Estimates, from a fitted model

Columns: ML-estimated Young's modulus E [gigapascals]; ML-estimated energy of formation [eV/atom]
Ti3Be2GeC3 = 330, -0.68
Ca0.3Na0.7Rh2As2 = 110, -0.63
CaO3Os = 190, -2.03
CsBH6O2 = 18, -0.90
YAl6 = 100, -0.28
Y2TiC = 90, -0.44
Er0.667Tm0.647Nd0.02Lu0.667Si2O7 = 180, -3.55
hexagonal B2S [P63/mmc] = 230, -0.40